Values estimated by a neural network for real and hypothetical materials (not first-principles results):

Calculations on the (010) surface of Sc2MoO5 (Cmc21) with ML-r2SCAN+rVV10 yield a surface energy of 1.33 J/m². With ML-r2SCAN meta-GGA, we obtain for rhombohedral Zr<sub>4</sub>Sc<sub>2</sub>NbNi<sub>3</sub>Pd<sub>2</sub> (0001) (R-3m) an adsorption energy of H by r2SCAN of -0.91 eV. Calculations on Sb in W at 650 K with ML-r2SCAN meta-GGA yield a free energy of segregation to grain boundaries of -1.83 eV. Calculations on Si0.125Ge0.875/Si0.8125Ge0.1875 on Ge(001) with ML-HSE06 with spin–orbit coupling (remark: this method failed a lab check) yield a hole barrier from the first layer into the second of 0.35 eV.